# A fitted model's guesses for possibly hypothetical materials (not calculations)

Q: What does ML-DFT (r2SCAN) give for a BeIn electrode on amorphous HfO$_{2}$ (remark: a learned potential made the glass; this method failed a lab check)?
A: The effective work function is 3.61 eV.

Q: What does ML-DFT (r2SCAN) give for a Cd$_{3}$Pd electrode on amorphous Al$_{2}$O$_{3}$, with 7 O/nm² at the interface (remark: a learned potential made the glass; this method failed a lab check)?
A: The effective work function is 5.47 eV.

Q: What does ML-DFT (r2SCAN) give for Ni3Ba on amorphous Al2O3 (remark: a learned potential made the glass; this method failed a lab check)?
A: The effective work function is 3.38 eV.

Task: estimate the ML-DFT (r2SCAN) result for a crystalline LaW electrode on amorphous HfO$_{2}$ (remark: a learned potential made the glass; this method failed a lab check).
Answer: effective work function 3.33 eV

Q: What does ML-DFT (r2SCAN) give for a Mg$_{3}$Mo electrode on amorphous SiO$_{2}$ (remark: a learned potential made the glass; this method failed a lab check)?
A: The effective work function is 3.36 eV.

Task: estimate the ML-DFT (r2SCAN) result for Cd3Sr on amorphous SiO2 (remark: a learned potential made the glass; this method failed a lab check).
Answer: effective work function 3.11 eV

Q: What does ML-DFT (r2SCAN) give for a crystalline Zr$_{3}$Pt electrode on amorphous Al$_{2}$O$_{3}$, with 2 O/nm² at the interface (remark: a learned potential made the glass; this method failed a lab check)?
A: The effective work function is 3.68 eV.

Q: What does ML-DFT (r2SCAN) give for a Ba$_{3}$Au electrode on amorphous Al$_{2}$O$_{3}$, with 7 O/nm² at the interface (remark: a learned potential made the glass; this method failed a lab check)?
A: The effective work function is 3.39 eV.

Task: estimate the ML-DFT (r2SCAN) result for a Hf$_{3}$Pd electrode on amorphous ZrO$_{2}$, with 2 O/nm² at the interface (remark: a learned potential made the glass; this method failed a lab check).
Answer: effective work function 3.61 eV

Q: What does ML-DFT (r2SCAN) give for a crystalline Mo$_{3}$TaC$_{4}$ electrode on amorphous Al$_{2}$O$_{3}$ (remark: a learned potential made the glass; this method failed a lab check)?
A: The effective work function is 4.13 eV.

Task: estimate the ML-DFT (r2SCAN) result for a TiN electrode on amorphous HfO$_{2}$ (remark: a learned potential made the glass; this method failed a lab check).
Answer: effective work function 3.62 eV

Task: estimate the ML-DFT (r2SCAN) result for NbPt on amorphous SiO2 (remark: a learned potential made the glass; this method failed a lab check).
Answer: effective work function 4.32 eV